Estimated by a model fitted to DFT

Sr-terminated orthorhombic perovskite-structured SrZrO3(101)–Al(001) interface; ML-estimated r2SCAN+rVV10 (remark: this method failed a lab check: a work of adhesion's change between two substrates); interfacial cleavage energy: 1.07 J/m²
CoSi2(110)/Fe3Al(100); ML-estimated r2SCAN+rVV10; work of separation (WoS): 3.98 J/m²
ZrB12(110)/cubic GeTe(110); ML-estimated r2SCAN+rVV10 (remark: this method failed a lab check: work of separation); work of separation (WoS): 1.69 J/m²
Sc3InN(110)/SmRh(111); ML-estimated r2SCAN+rVV10; work of separation (WoS): 2.93 J/m²